Estimated by a model fitted to DFT

Crystal, Functional, Remark, Interfacial work of separation [J/m²]
I4/mmm Gd2BiO2(001) on I4/mmm Ba2SnO4(001), surrogate r2SCAN+rVV10, this method failed a lab check: work of separation, 1.44
Pd7Se4 (110)/Ta3AlC2 (0001), surrogate r2SCAN+rVV10, -, 3.83
Nb3Te4 (10-10)/Li (100), surrogate r2SCAN+rVV10, -, 1.41
AlNbO4 (001)/MgSe (100), surrogate r2SCAN+rVV10, -, 0.34
Fm-3m Co(100) on Fm-3m K2SnCl6(100), surrogate r2SCAN+rVV10, this method failed a lab check: work of separation, 0.39
V (110)/NiGe (001), surrogate r2SCAN+rVV10, -, 3.78
Pm-3m BaZrO3(110) on P4/nmm LaOCl(001), surrogate r2SCAN+rVV10, -, 0.56
Pm-3m TiRu(110) on Fdd2 Ag2O3(010), surrogate r2SCAN+rVV10, this method failed a lab check: work of separation, 9.07
ThSe (100)/cubic HfO2 (111), surrogate r2SCAN+rVV10, this method failed a lab check: work of separation, 1.15
P-3m1 MgI2(01-11) on R-3m NaHoS2(10-14), surrogate r2SCAN+rVV10, -, 0.43
Pm-3m NbIr3(111) on F-43m CdTe(100), surrogate r2SCAN+rVV10, this method failed a lab check: work of separation, 1.97
Ir (110)/HfS3 (001), surrogate r2SCAN+rVV10, this method failed a lab check: work of separation, 1.83
Mg (0001)/IrSi (101), surrogate r2SCAN+rVV10, -, 2.45
Nb5N6 (10-10)/MgS (100), surrogate r2SCAN+rVV10, this method failed a lab check: work of separation, 1.65
Nb2C (201)/MgSiN2 (100), surrogate r2SCAN+rVV10, this method failed a lab check: work of separation, 2.65
Pt2Ge3 (100)/NiS (11-20), surrogate r2SCAN+rVV10, -, 1.69